Estimates, from a fitted model

For each compound: ML-estimated band gap [electron-volts]; ML-estimated Debye temperature θ_D [K]; ML-estimated formation energy [eV/atom]
Cs9Si2W3Br3O16 | 4.22 180 -2.39
SiTe<sub>5</sub> | 0.49 140 -0.07
barium lithium niobium oxide (BaLi<sub>2</sub>Nb<sub>2</sub>O<sub>7</sub>) | 3.38 480 -2.92
BaBi0.94Sb0.06NO5 | 3.08 230 -1.47
iron arsenide (FeAs<sub>4</sub>) | 0.16 430 -0.18
K<sub>2</sub>BaSiS<sub>4</sub> | 4.23 230 -1.66
copper barium oxide (Cu<sub>1.87</sub>Ba<sub>0.13</sub>O) | 2.05 240 -0.74
KRbAs<sub>2</sub>Se<sub>8</sub> | 1.91 160 -0.47